Every entry in this file is a machine-learned estimate of what the listed functional would return, not a calculated or measured result. Some random noise has been added.

When Si at a site normally held by Ge at the boundary between Ge(111) and a film of Pt (remark: an idealized interface) is treated with ML-estimated r2SCAN, the interfacial segregation energy (energy at the preferred interface site, taking the semiconductor interior as zero) is about -0.69 eV.
ML-estimated HSE06 | an interstitial Nb atom and interstitial Al side by side in cuprite Cu2O | pairing energy (isolated neutral defects minus neutral pair, positive if bound) | 2.6 eV
This section concerns a single Be atom replacing Si at the interface between amorphous La2O3 and Si(001) (remark: an idealized interface; a learned potential made the glass), whose interfacial segregation energy in ML-estimated r2SCAN is -0.87 eV.
For an extra Mn atom between lattice sites directly beside a single Se atom replacing N in wurtzite GaN, the ML-estimated HSE06 neutral binding energy (referenced to the two isolated neutral defects, positive if pairing is favoured) is 0.3 eV.
For the Au(001)/FeSi-type CoSi(110) boundary decorated with 1.2e15 Mn atoms per square centimetre (remark: not checked against measurements), the relaxed work of separation (impurity left on the energetically preferred surface) at the ML-estimated r2SCAN level of theory is 3.1 J/m2.
Going by ML-estimated HSE06, the neutral-pair binding energy for Ca at a site normally held by Si and Sr on the Si sublattice on neighbouring sites in silicon should be 2.49 eV.
